Estimated by a model fitted to DFT

Q: What does ML-hybrid DFT (HSE06) give for Sc on Hf's site next to W on Zr's site in HfZrO4 (Pc) (an ordered alloy) (remark: shallow levels aren't counted)?
A: The trap level E_t − E_v (+/2+) is 0.4 eV.

Task: estimate the surrogate hybrid DFT (HSE06) result for the Ca_Hf-Co_i associate in monoclinic HfO2 (#14) (remark: shallow levels aren't counted).
Answer: trap level E_t − E_v (+/2+) 0.17 eV

Q: What does ML-estimated hybrid DFT (HSE06) give for Fe on Zr's site next to Zn on Zr's site in monoclinic ZrO2 (P21/c) (remark: shallow levels aren't counted)?
A: The trap level E_t − E_v (3-/2-) is 1.75 eV.

Q: What does ML-predicted hybrid DFT (HSE06) give for a carbon-on-silicon antisite defect next to a vanadium-on-carbon substitution in 4H-SiC (remark: shallow levels aren't counted)?
A: The trap level E_t − E_v (0/+) is 1.6 eV.